Machine-learning estimates, not calculations

According to surrogate HSE06, the Ag_Mg-Sc_Mg complex in rock-salt MgO has a neutral-state association energy of 4.48 eV.

According to surrogate HSE06, a nearest-neighbor pair of a Mn_i interstitial and an As_O substitution in monoclinic Ga2O3 has a fixed-charge binding energy (q = +5) of -1.21 eV.

According to estimated HSE06, Al on In's site next to Sn on Ga's site in InGaZnO4 [P2/m] (an ordered alloy) has a binding energy of the complex formed via Al_In(0) + Sn_Ga(+1) → Al_In–Sn_Ga(+1) of 0.05 eV.

According to ML-HSE06, the B-on-Al substitution next to the Co_i defect in wurtzite AlN has a neutral complex dissociation energy of 0.98 eV.

At the surrogate HSE06 level, interstitial Li next to interstitial O in diamond-cubic Ge [Fd-3m] shows a binding energy in the neutral charge state of 0.38 eV.

At the surrogate HSE06 level, the first-neighbour pair formed by an extra Li atom between lattice sites and Ag on the Ga sublattice in zinc-blende GaAs shows a binding energy (positive if they attract) (Ag_Ga(-1) + Li_i(+1) → Ag_Ga–Li_i(0)) of 0.53 eV.

At the estimated HSE06 level, an empty Ge lattice site adjacent to Y occupying one Ge site in zinc-blende SiGe (an ordered alloy) shows a defect-pair binding energy for Y_Ge(-1) + v_Ge(0) → Y_Ge–v_Ge(-1) of 1.27 eV.

At the ML-estimated HSE06 level, Na occupying one C site as a nearest neighbour of Sc on the Si sublattice in 4H-SiC [P63mc] shows a fixed-charge binding energy (q = +1) of 1.9 eV.

According to ML-predicted HSE06, a complex of a Mn atom occupying a Ga site and substitutional Ti on the Ga sublattice in wurtzite GaN has a binding energy with the Fermi level at the valence band's top of -0.72 eV.

According to ML-estimated HSE06, the nearest-neighbour configuration of Ca on the Sn sublattice and C on the O sublattice in rutile SnO2 [P42/mnm] has a binding energy associated with C_O(+6) + Ca_Sn(-2) → C_O–Ca_Sn(+4) of 5.22 eV.

At the ML-predicted HSE06 level, Ag on Si's site next to a vacancy of Si in silicon shows a binding energy (positive if they attract) (Ag_Si(-1) + v_Si(-1) → Ag_Si–v_Si(-2)) of 3.02 eV.

According to surrogate HSE06, Al at a site normally held by In directly beside P occupying one O site in bixbyite In2O3 [Ia-3] has a binding energy with the Fermi level at the host's own trapped hole's level of 0.9 eV.